Crystal & Symmetry & System & Theory & Percentage contribution of tunneling to thermal conductivity \\
\hline
Ca2InO6Sb & Pbam & 300 K & ML-r2SCAN+U & 14.0 \\
GaMgY3Se8 & R3m & at 300 K & ML-r2SCAN meta-GGA & 9.0 \\
BeLaMg2P3 & P63/mmc & 300 K & ML-r2SCAN meta-GGA & 1.4 \\
Al3BiP4 & P-43m & 300 K & ML-r2SCAN meta-GGA & 1.0 \\
pyrochlore F6Hg2Ni2S & - & 300 K & ML-r2SCAN+U & 17.0 \\
Al2Li2SSe3 & C2 & 300 K & ML-r2SCAN meta-GGA & 0.9 \\
CuHfKSe3 & Pnma & 300 K & ML-r2SCAN meta-GGA & 9.9 \\
BaCu2S4Si & I222 & 300 K & ML-r2SCAN+rVV10 & 9.3 \\
Al6Sn2TeSe6S4 & P-1 & at 300 K & ML-r2SCAN meta-GGA & 7.6 \\
O16Pd3Pt2Te3 & P42/m & 300 K & ML-r2SCAN meta-GGA & 3.4 \\
Zn2AlCo3Se8 & R-3m & at 300 K & ML-r2SCAN meta-GGA & 1.8 \\
C2Cs3O6 & P-1 & 300 K & ML-r2SCAN+rVV10 & 30.2 \\
NiO2Zn & P21/m & 300 K & ML-r2SCAN meta-GGA & 2.7 \\
AlCaO6SiY & Pc & 300 K & ML-r2SCAN meta-GGA & 10.1 \\
FrV3H8C5O13 & P-1 & 300 K & ML-r2SCAN meta-GGA & 28.5 \\
CdMg3(CO3)4 & R32 & at 300 K & ML-r2SCAN+U & 11.8 \\
silver gallate & P63/mmc & 300 K & ML-r2SCAN meta-GGA & 0.9 \\
EuFeSeO6 & P-31c & at 300 K & ML-r2SCAN+U & 5.2 \\
MgO4ScY & Imma & 300 K & ML-r2SCAN meta-GGA & 3.1 \\
AgBaSe3Y & Cmcm & 300 K & ML-r2SCAN meta-GGA & 8.0 \\
SrAlSe2 & Cm & at 300 K & ML-r2SCAN+rVV10 & 6.7 \\
LuO2 & Immm & 300 K & ML-r2SCAN meta-GGA & 0.7 \\
Ba2LuS5Y & Cmc21 & 300 K & ML-r2SCAN meta-GGA & 5.8 \\
AgRhTeO4 & I-4 & at 300 K & ML-r2SCAN meta-GGA & 10.9 \\